According to ML-r²SCAN, Ba3Sn3Zn2 in I4/mmm, tetragonal has a predicted band gap of 0.00 eV. At the ML-r²SCAN level, Be3Co2Te4PtSe2 in P42/mmc shows a predicted band gap of 0.11 eV. At the ML-r²SCAN level, MgO11Ti5 in Cmc21, orthorhombic shows a predicted band gap of 3.04 eV. At the ML-r²SCAN level, Fe6Ir2W5 in R-3m, rhombohedral shows a predicted band gap of 0.00 eV.